Machine-learning estimates, not calculations

## tetragonal AlGaAs₂(112) [zincblende (110)] on orthorhombic SrHfO₃(010)
ML-estimated r2SCAN+rVV10 results
work of interfacial separation: 0.96 J m⁻²